# Learned estimates of DFT results for real and hypothetical materials (not first-principles results)

We ran ML-r2SCAN+rVV10 with HSE06 band edges on the tetragonal TiAl3(112)/tetragonal BiOF(001) interface (remark: this method failed a lab check) and found that its Ec − EF at the interface is 0.36 eV.
We ran ML-r2SCAN+rVV10 with HSE06 band edges on the cubic VH2(111)/rhombohedral NaTlO2(10-14) interface (remark: this method failed a lab check) and found that its Ec − EF at the interface is -0.45 eV.
We ran ML-r2SCAN+rVV10 with HSE06 band edges on the cubic ScPt(110)/orthorhombic Ca3SiO(001) interface (remark: this method failed a lab check) and found that its Ec − EF at the interface is 0.69 eV.
We ran ML-r2SCAN+rVV10 with HSE06 band edges on the cubic TaN(100)/cubic Cs2GeF6(111) interface (remark: this method failed a lab check) and found that its Ec − EF at the interface is 0.86 eV.